Surrogate-model predictions

{"compound": "4H-SiC", "system": "Ag at a site normally held by C next to the P-on-C substitution", "method": "estimated HSE06", "remark": "shallow levels aren't counted", "ε(-1/-2) referenced to the valence band edge [eV]": 2.34}
{"compound": "monoclinic HfO2", "space_group": "P21/c", "system": "one Cu atom in an interstitial position in the first coordination shell of substitutional Se on the O site", "method": "ML-estimated HSE06", "remark": "shallow levels aren't counted", "+4/+2 charge-state transition energy above the VBM [eV]": 1.34}
{"compound": "monoclinic ZrO2", "space_group": "P21/c", "system": "Lu on Zr's site next to Sr on Zr's site", "method": "ML-HSE06", "remark": "shallow levels aren't counted", "(0/-1) level measured from the valence band maximum [eV]": 0.83}
{"compound": "anatase TiO2", "system": "F_O-Si_O complex", "method": "ML-predicted HSE06", "remark": "shallow levels aren't counted", "transition level for +1/0 relative to the VBM [eV]": 3.11}
{"compound": "monoclinic Ga2O3", "system": "extra C atom between lattice sites and the C_i defect side by side", "method": "ML-estimated HSE06", "remark": "shallow levels aren't counted", "thermodynamic charge transition level (+2/+1) from the valence band [eV]": 2.87}
{"compound": "wurtzite AlN", "system": "Ga on the Al sublattice and the Nb_Al substitutional defect on neighbouring sites", "method": "surrogate HSE06", "remark": "shallow levels aren't counted", "-1/-2 ionization level above the VBM [eV]": 5.56}
{"compound": "wurtzite GaN", "system": "Te_N-C_i pair", "method": "ML-HSE06", "remark": "shallow levels aren't counted", "+2/+1 charge-state transition energy above the VBM [eV]": 1.27}
{"compound": "β-Si3N4", "space_group": "P63/m", "system": "C on the N sublattice in the first coordination shell of the C-on-Si substitution", "method": "ML-estimated HSE06", "remark": "shallow levels aren't counted", "transition level for +2/+1 relative to the VBM [eV]": 0.46}
{"compound": "hexagonal La2O3", "system": "P occupying one O site and S on the O sublattice side by side", "method": "surrogate HSE06", "remark": "shallow levels aren't counted", "+5/+3 charge-state transition energy above the VBM [eV]": 2.13}
{"compound": "alpha-Al2O3", "space_group": "R-3c", "system": "pair made of a Ga-on-Al substitution and a vanadium interstitial", "method": "estimated HSE06", "remark": "shallow levels aren't counted", "trap level Et − Ev (0/1−) [eV]": 6.66}
{"compound": "2H-MoS2", "space_group": "P63/mmc", "system": "Ga_Mo-Te_S pair", "method": "ML-estimated HSE06", "remark": "shallow levels aren't counted", "transition level above valence band (0/-1) [eV]": 0.33}
{"compound": "InGaZnO4", "space_group": "P2/m", "system": "O at a site normally held by Zn in the first coordination shell of substitutional Be on the Ga site, an ordered alloy", "method": "estimated HSE06", "remark": "shallow levels aren't counted", "transition level for 0/-1 relative to the VBM [eV]": 2.01}
{"compound": "α-quartz SiO2", "system": "one O atom in place of a host Si atom paired with the O interstitial at nearest-neighbour distance", "method": "surrogate HSE06", "remark": "shallow levels aren't counted", "transition level above valence band (+2/+1) [eV]": 0.08}
{"compound": "wurtzite ZnO", "space_group": "P63mc", "system": "F occupying one O site adjacent to an extra Zn atom between lattice sites", "method": "ML-HSE06", "remark": "shallow levels aren't counted", "+3/+1 level, VBM-referenced [eV]": 2.13}
{"compound": "rhombohedral LaAlO3", "system": "C-on-O substitution and Be on the Al sublattice side by side", "method": "surrogate HSE06", "remark": "shallow levels aren't counted", "transition level above valence band (-1/-2) [eV]": 3.42}
{"compound": "bixbyite Sc2O3", "system": "In_Sc substitutional defect with the Sn-on-Sc substitution as its nearest neighbour", "method": "surrogate HSE06", "remark": "shallow levels aren't counted", "ε(+1/-1) above the valence band maximum [eV]": 4.32}
{"compound": "h-BN", "space_group": "P63/mmc", "system": "complex of an interstitial C atom and one Na atom in an interstitial position at nearest-neighbour separation", "method": "surrogate HSE06", "remark": "shallow levels aren't counted", "E(0/-1) − E_VBM [eV]": 2.92}
{"compound": "cassiterite (SnO2)", "system": "Al-on-Sn substitution with an extra Cr atom between lattice sites as its nearest neighbour", "method": "ML-estimated HSE06", "remark": "shallow levels aren't counted", "(+1/0) level measured from the valence band maximum [eV]": 2.82}
{"compound": "rock-salt MgO", "system": "copper replacing a magnesium atom paired with sodium replacing a magnesium atom", "method": "ML-estimated HSE06", "remark": "shallow levels aren't counted", "+1/0 charge-state transition energy above the VBM [eV]": 0.13}
{"compound": "ZrSiO4", "space_group": "I41/amd", "system": "Li at a Si site paired with a vacant Si site", "method": "ML-HSE06", "remark": "shallow levels aren't counted", "transition level above valence band (-3/-4) [eV]": 3.25}
{"compound": "zinc-blende AlAs", "system": "nearest-neighbor pair of an extra, interstitial Na atom and a C atom at an interstitial site", "method": "ML-predicted HSE06", "remark": "shallow levels aren't counted", "thermodynamic charge transition level (0/-1) from the valence band [eV]": 1.16}
{"compound": "diamond-cubic Ge", "space_group": "Fd-3m", "system": "1NN complex of a single Li interstitial with I substituting for Ge", "method": "ML-predicted HSE06", "remark": "shallow levels aren't counted", "transition level above valence band (+2/0) [eV]": 0.58}
{"compound": "zinc-blende GaSb", "system": "single Nb atom replacing Ga immediately neighbouring the F_i defect", "method": "ML-predicted HSE06", "remark": "shallow levels aren't counted", "transition level above valence band (+1/-1) [eV]": 0.09}
{"compound": "diamond cubic Si", "space_group": "Fd-3m", "system": "one Co atom in an interstitial position with F at an interstitial site as its nearest neighbour", "method": "ML-HSE06", "remark": "shallow levels aren't counted", "ε(+2/0) above the valence band maximum [eV]": 0.26}
{"compound": "rutile GeO2", "space_group": "P42/mnm", "system": "V_Ge-V_Ge complex", "method": "estimated HSE06", "remark": "shallow levels aren't counted", "thermodynamic 0/-1 level above the valence band [eV]": 1.68}
{"compound": "zinc-blende CdTe", "system": "nearest-neighbor pair of Si at a Cd site and a Br atom occupying a Te site", "method": "ML-predicted HSE06", "remark": "shallow levels aren't counted", "ε(+3/+1) above the valence band maximum [eV]": 0.71}
{"compound": "bixbyite In2O3", "system": "1NN complex of Zr on the In sublattice with As occupying one In site", "method": "ML-HSE06", "remark": "shallow levels aren't counted", "transition level above valence band (+3/+1) [eV]": 1.94}
{"compound": "zinc-blende SiGe", "system": "single H atom replacing Si immediately neighbouring the B-on-Ge substitution, an ordered alloy", "method": "ML-predicted HSE06", "remark": "shallow levels aren't counted", "0/-1 thermodynamic level (from VBM) [eV]": 0.01}
{"compound": "bulk 2H-WS2", "system": "Y substituting for W beside Sb substituting for W", "method": "estimated HSE06", "remark": "shallow levels aren't counted", "-1/-2 thermodynamic level (from VBM) [eV]": 0.8}